A machine-learned model estimated all of the following values to approximate the stated functional; they are not calculations or measurements. Some random noise has been added.

The work of separation after relaxation obtained with surrogate r2SCAN for LaAlO3(10-14) (rhombohedral perovskite structure) coated with CuPd(110), with N impurities at 9.9e14 cm⁻² at the boundary (remark: not checked against measurements) is 0.18 J/m2.
With the surrogate r2SCAN functional, the separation energy per unit area (after relaxation, impurity kept on the side that minimizes the energy) for an interface holding C at 7.6 atoms per nm² between Al(001) and Mg-ended KMgF3(001) (cubic perovskite structure) (remark: not checked against measurements) works out to 0.8 J/m2.
Surrogate r2SCAN puts the energy of segregation (dopant at the optimal interface site minus dopant in the semiconductor) for an extra Ta atom between lattice sites at the boundary between Si(111) and a film of PdCoO2 (remark: an idealized interface) at -2.0 eV.
Checked the surrogate r2SCAN interfacial segregation energy (energy at the preferred interface site, taking the semiconductor interior as zero) for interstitial Nb at the junction of amorphous Al2Hf2O7 and Si(001) (remark: an idealized interface; a learned potential made the glass) and got 0.3 eV.
